Formula, Space group, System, Method, Remark, Transition level above valence band (+1/0) [eV]
Ba2ZnMoO6, Fm-3m, interstitial H, ML-HSE, further charges may be stable, 3.11
AgCdCuSe4Si, I-4, Mg_Cu, ML-r2SCAN with HSE06 band edges, further charges may be stable, 1.34
Li4CeY3Se8, R-3m, interstitial Y, ML-HSE, further charges may be stable, 2.14
BaO3Sn, Pm-3m, Sb_Sn, ML-HSE, further charges may be stable, 2.57
B2P2O7F2, P-1, B vacancy, ML-DD-RSH-CAM, further charges may be stable, 3.32
ordered Ga0.75Al0.25P, I-42m, Si_Ga, ML-HSE, further charges may be stable, 2.24
CuPt2S4, P2/m, H_i, ML-r2SCAN with HSE06 band edges, further charges may be stable, 0.91
C6H7NS, Pc, Cr_H, ML-HSE, further charges may be stable, 1.37